Estimated by a model fitted to DFT

Within estimated HSE06, Hf on Si's site next to P on O's site in α-quartz SiO2 is found to have a stabilization energy of the pair in Hf_Si(0) + P_O(+2) → Hf_Si–P_O(+2) of 1.68 eV.

Ca substituting for Ti paired with In substituting for Ti in tetragonal SrTiO3 was studied in surrogate HSE06, where its binding energy of the pair in charge state 0 equals 0.22 eV.

The Nb_Ga substitutional defect directly beside substitutional W on the Ga site in cubic GaAs was studied in surrogate HSE06, where its fixed-charge binding energy (q = -1) equals 0.35 eV.

Within ML-estimated HSE06, a nearest-neighbor pair of S replacing a C atom and As replacing a Si atom in 4H-SiC is found to have a binding energy of the pair in charge state +3 of -1.49 eV.

The Ga_Al-Te_N pair in wurtzite AlN was studied in ML-HSE06, where its stabilization energy of the pair in Ga_Al(0) + Te_N(+1) → Ga_Al–Te_N(+1) equals 0.2 eV.

The Br_O-Fe_i complex in bixbyite In2O3 was studied in ML-HSE06, where its pair binding energy for a Fermi level at mid-gap equals -0.69 eV.

Within ML-predicted HSE06, the V_Hf-V_Hf pair in monoclinic HfO2 (space group P21/c) is found to have a binding energy associated with v_Hf(0) + v_Hf(0) → v_Hf–v_Hf(0) of 1.13 eV.

Within ML-HSE06, Hf on La's site next to interstitial C in hexagonal La2O3 is found to have a binding energy (positive if they attract) (Hf_La(+1) + C_i(+4) → Hf_La–C_i(+5)) of 0.46 eV.